# Approximate values from a learned model for materials that may not exist (not simulated directly)

- Mn4Al7Ni3Pt4 (space group I-4): ML-DFT-r2SCAN plasma energy 3.43 eV